## glassy aluminum barium silicon oxynitride (Ba/(Al+Ba+Si) = 0.32, Si/(Al+Ba+Si) = 0.25, N/(N+O) = 0.3)
ML-r2SCAN with HSE06's shift results
remark: a learned potential made the glass; this method failed a lab check
predicted Tauc bandgap Eg: 4.18 eV

## V2Sr2CuO8 (space group P-1, no. 2)
ML-r2SCAN+U results
ΔHf: -2.64 eV per atom

## Ir8Cu3Al7Mg2 (space group C2/m, no. 12)
ML-DFT (r2SCAN) results
ρ(300 K): 14.3 micro-ohm cm

## amorphous Si35S65
ML-r2SCAN+D3 results
remark: a learned potential made the glass
formation energy: -0.62 eV per atom